Approximate values from a learned model for real and hypothetical materials (not simulated directly).

Q: What does ML-HSE06 with spin–orbit coupling give for Si0.875Ge0.125/Ge on Si0.25Ge0.75(001) (remark: this method failed a lab check)?
A: The band offset CBM(Ge) − CBM(Si₀.₈₇₅Ge₀.₁₂₅) is 0.64 eV.

Task: estimate the ML-r2SCAN+rVV10, quasi-harmonic to first order result for potassium hexahydroxoplumbate(IV) (K₂Pb(OH)₆) (R3̄, rhombohedral).
Answer: direction-averaged linear expansion coefficient αL(300 K) computed with the r2SCAN functional 27.4 ×10⁻⁶ K⁻¹

Q: What does ML-r2SCAN+rVV10 with HSE06 band edges give for the P6₃/mmc MgMoN₂ (101̄2)/P4/nmm Ba₂OTe (001) heterointerface?
A: The band offset VBM(MgMoN₂) − VBM(Ba₂OTe) is 1.48 eV.

Q: What does ML-r2SCAN+rVV10 give for Rh (111) bonded to anti-anatase-type Mo₂N (101) (remark: this method failed a lab check)?
A: The work of separation is 4.04 J/m2.

Task: estimate the ML-r2SCAN result for AgBeF₄Tl (P2₁/m, monoclinic).
Answer: electronic dielectric constant 2.94

Q: What does ML-r2SCAN+rVV10 with HSE06 band edges give for the Fm3̄m NaCl (100)/R3̄m SrCN₂ (011̄2) heterointerface?
A: The band offset VBM(NaCl) − VBM(SrCN₂) is -2.20 eV.

Q: What does ML-r2SCAN+rVV10 give for Ta (111)/ML antimonene?
A: The energy per unit area to separate the interface into unrelaxed slabs is 5.26 J/m2.

Q: What does ML-r2SCAN give for AlCr₄Ge₃Ru₆V₄ (F4̄3m, cubic)?
A: The formation energy from the elements is -0.34 eV per atom.

Q: What does ML-r2SCAN with HSE06 band edges give for a Ga_{B} center in B₁₂Si₂Zn (Pnma, orthorhombic) (growth conditions most conducive to defect formation) (remark: further charges may be stable)?
A: The E_form (EF at midgap) is 2.87 eV.

Task: estimate the ML-r2SCAN result for the MnMo₆(101̄4) surface (R3̄m, rhombohedral).
Answer: workfunction 3.99 eV

Q: What does ML-r2SCAN+rVV10 give for Sn (100) bonded to N-terminated ε-Fe2N-type Ta₂N (112̄1) (remark: this method failed a lab check)?
A: The work of separation is 1.21 J/m2.

Q: What does ML-r2SCAN give for CNb₃Pt (R3̄, rhombohedral)?
A: The bulk modulus is 234 GPa.